Within ML-r2SCAN+rVV10 with HSE06 band edges, Pnma PtSi(100) on I4/mmm Ca2ZnN2(001) (remark: this method failed a lab check) is found to have an electron barrier of 0.58 eV.
I4/mmm In(101) on P-1 Mg2V2O7(001) was studied in ML-r2SCAN+rVV10 with HSE06 band edges (remark: this method failed a lab check), where its electron barrier equals 0.39 eV.
Within ML-r2SCAN+rVV10 with HSE06 band edges, the Pt$_3$Ge$_2$(100)/CdTe(110) interface, fit 2 (remark: this method failed a lab check) is found to have an electron barrier of 0.45 eV.
Fm-3m CoSi2(111) on Fd-3m ZnGa2O4(100) was studied in ML-r2SCAN+rVV10 with HSE06 band edges (remark: this method failed a lab check), where its electron barrier equals 0.52 eV.
the Co$_2$Al$_9$(001)/Sr$_4$As$_2$O(001) interface was studied in ML-r2SCAN+rVV10 with HSE06 band edges (remark: this method failed a lab check), where its electron barrier equals 0.42 eV.
P-6m2 MoC(10-10) on P6/mmm Li3N(10-10) was studied in ML-r2SCAN+rVV10 with HSE06 band edges (remark: this method failed a lab check), where its electron barrier equals 0.96 eV.
I4/mmm TiAl3(101) on C2/c Nb2O5(100) was studied in ML-r2SCAN+rVV10 with HSE06 band edges (remark: this method failed a lab check), where its electron barrier equals 0.30 eV.
Within ML-r2SCAN+rVV10 with HSE06 band edges, the WN(10-10)/CoF$_2$(101) interface (remark: this method failed a lab check) is found to have an electron barrier of 2.65 eV.
Within ML-r2SCAN+rVV10 with HSE06 band edges, the cubic NbN(100)/monoclinic In$_2$S$_3$(010) interface (remark: this method failed a lab check) is found to have an electron barrier of 0.49 eV.
Within ML-r2SCAN+rVV10 with HSE06 band edges, the ScAl$_3$(110)/InSe(0001) (P-6m2) interface (remark: this method failed a lab check) is found to have an electron barrier of 0.23 eV.
Within ML-r2SCAN+rVV10 with HSE06 band edges, the W$_5$Si$_3$(110)/tetragonal BaTiO$_3$(100) interface (remark: this method failed a lab check) is found to have an electron barrier of 0.21 eV.
Within ML-r2SCAN+rVV10 with HSE06 band edges, the TaP(001)/LiBr(100) interface (remark: this method failed a lab check) is found to have an electron barrier of 1.74 eV.
Within ML-r2SCAN+rVV10 with HSE06 band edges, the Y$_2$BiO$_2$(101)/GaSb(110) interface (remark: this method failed a lab check) is found to have an electron barrier of 0.67 eV.
the NbB$_2$(10-11)/CaI$_2$(0001) interface was studied in ML-r2SCAN+rVV10 with HSE06 band edges (remark: this method failed a lab check), where its electron barrier equals 1.13 eV.
the In(001)/BaMgF$_4$(010) interface was studied in ML-r2SCAN+rVV10 with HSE06 band edges (remark: this method failed a lab check), where its electron barrier equals 3.07 eV.
the Zr$_3$Si(100)/AlGaN$_2$(010) [wurtzite (10-10)] interface was studied in ML-r2SCAN+rVV10 with HSE06 band edges (remark: this method failed a lab check), where its electron barrier equals 1.69 eV.
Within ML-r2SCAN+rVV10 with HSE06 band edges, the WC(10-10)/GeSb$_2$Te$_4$(0001) interface (remark: this method failed a lab check) is found to have an electron barrier of 0.23 eV.
the Nb$_3$Au(111)/CsN$_3$(100) interface was studied in ML-r2SCAN+rVV10 with HSE06 band edges (remark: this method failed a lab check), where its electron barrier equals 1.88 eV.
the Ti$_3$AlN(100)/LiI(100) interface, fit 2 was studied in ML-r2SCAN+rVV10 with HSE06 band edges (remark: this method failed a lab check), where its electron barrier equals 1.74 eV.
the Ca(110)/Bi$_2$Te$_3$(0001) interface was studied in ML-r2SCAN+rVV10 with HSE06 band edges (remark: this method failed a lab check), where its electron barrier equals -0.72 eV.
the Nb$_2$GaC(0001)/BaMg$_2$Sb$_2$(0001) interface was studied in ML-r2SCAN+rVV10 with HSE06 band edges (remark: this method failed a lab check), where its electron barrier equals 0.06 eV.
the Er(10-11)/SnSe(100) (Pnma) interface was studied in ML-r2SCAN+rVV10 with HSE06 band edges (remark: this method failed a lab check; 4f levels left out), where its electron barrier equals 0.03 eV.
the NiSb(0001)/monoclinic BiVO$_4$(010) interface was studied in ML-r2SCAN+rVV10 with HSE06 band edges (remark: this method failed a lab check), where its electron barrier equals 0.41 eV.
the MnIr(110)/LaVO$_4$(011) interface was studied in ML-r2SCAN+rVV10 with HSE06 band edges (remark: this method failed a lab check), where its electron barrier equals 1.08 eV.